tetragonal inverse spinel Mg2SnO4, (100) slab by ML-r2SCAN => ionization potential 5.9 eV
Ca3As6O6N8 (space group P-3) by ML-r2SCAN => static dielectric constant 20
amorphous P43Nb25Lu18Bi14 oxide by ML-r2SCAN+rVV10 (remark: a learned potential made the glass) => Young's modulus 59 GPa
NaTaO3/YScO3 heterostructure, coherently strained to (001)-oriented KNbO3 by an ML model of a dielectric-dependent hybrid + SOC (remark: this method failed a lab check) => hole barrier from the first layer into the second -0.1 eV
Li3P (space group P63/mmc) by ML-r2SCAN (remark: without LO-TO splitting) => highest zone-center phonon 485 cm-1
Nd6W2Sn (space group Immm) by ML-r2SCAN (remark: 4f levels left out) => estimated band gap 0.0 eV
HfGd2O7 (space group C2221) by ML-r2SCAN+rVV10 => formation energy -3.0 eV/atom
SrFeOS (space group Pnma), (013) slab by ML-r2SCAN => ionization potential 3.3 eV
amorphous In0.8Sc0.2O1.5 on GaN by ML-r2SCAN with hybrid band edges (remark: a learned potential made the glass; this method failed a lab check) => electron barrier -1.2 eV
Bi3Hf on HfSiO4 by ML-r2SCAN (remark: a learned potential made the glass; this method failed a lab check) => effective work function 4.3 eV
Ba4NiIn3O12 (space group Im-3m) by ML-r2SCAN => bulk modulus 129 GPa
Ba3InSb3 (space group P-1), at T = 300 K by ML-r2SCAN+rVV10 => isotopically pure lattice thermal conductivity 0.9 W/(m K)
amorphous Ge80Ti16Nb4 oxide by ML-r2SCAN+rVV10 (remark: a learned potential made the glass) => density 3.6 g/cm³
W (space group Im-3m), dilute Bi solute by ML-r2SCAN => heat of solution from its element 4.0 eV
ZrZnGe (space group Pnma), (101) slab by ML-r2SCAN => work function 4.3 eV
KBePO4 (space group Pna21), Ga dopant on a Be site, at the chemical potential limit most favorable to the defect by ML-r2SCAN with HSE06 band edges (remark: further charges may be stable) => formation energy with Fermi level in mid gap 0.7 eV
P4/mmm CoPt(101) on Pnma CuSbS2(001) by ML-r2SCAN+rVV10 (remark: this method failed a lab check) => work of separation 1.6 J/m²
Ce4Cr2PtC5 (space group C2) by ML-r2SCAN => formation energy -0.4 eV/atom
BiPdIn4 (space group Pmma), (001) surface by ML-r2SCAN => work function 4.1 eV
Ge6SiO8 (space group P63mc) by ML-r2SCAN => estimated band gap 2.9 eV
PdCoO2 on 3C-SiC(001) by ML-r2SCAN => interface energy -2.8 J/m²
YLuCoRhC2 (space group P-1) by ML-r2SCAN => plasma frequency 2.3 eV
Ag3Pd (space group Pm-3m) by ML-r2SCAN => shear modulus 37 GPa
amorphous Ge23Si31Ga6Te40 by an ML model of a learned potential => density 4.6 g/cm³